Formula  Space group  Case  Functional  Surface energy [J/m2]
Cu2GaAlSe2S2  C2  (10-1) surface  ML-r²SCAN  0.5
HgBe3I4Br4  Cc  (20-1) surface  ML-r2SCAN+rVV10  0.2
tetragonal Cl7Cs3Ge2  I4/mmm  (110) facet  ML-r2SCAN+rVV10  0.2
tetragonal Cu2Ge4Ho3Y  P4/mbm  (100) facet  ML-GGA-PBEsol  1.4